Properties predicted by machine learning for materials that may not exist (not calculations)

ML-r2SCAN+rVV10 gives C13H11N [P21] a CBM effective mass of 4.9 m₀.
ML-HSE06 with spin-orbit coupling where it matters, over all directions gives YMgZnAlSe5 [P3m1] a CBM effective mass of 0.241 m₀.